Machine-learning estimates, not calculations

When an Y(0001)/MoN-terminated δ-MoN-structured MoN(11−20) stack is calculated with ML-predicted r²SCAN+rVV10 (remark: this method has passed no lab check, and failed one on pairs that react), the interfacial cleavage energy is 3.5 J/m^2.

We ran ML-predicted r²SCAN+rVV10 on P21/c La2Si2O7(001) on P63mc BeO(10-10) and found that its work of separation (WoS) is 1.4 J/m^2.

When C2/m Pt3Si(110) on C2/c SrGa4O7(100) is calculated with ML-predicted r²SCAN+rVV10 (remark: this method failed a lab check: work of separation), the work of separation (WoS) is 2.27 J/m^2.

When hexagonal NbB2(11-20) covered by cubic ZrN(100) is calculated with ML-predicted r²SCAN+rVV10, the work of separation (WoS) is 3.28 J/m^2.